Surrogate-model predictions

ML-predicted r²SCAN+rVV10 gives tetragonal NbPd₃ (001)/orthorhombic SrSi₆N₈ (010) (remark: this method failed a lab check: work of separation) a work of separation of 2.85 J/m².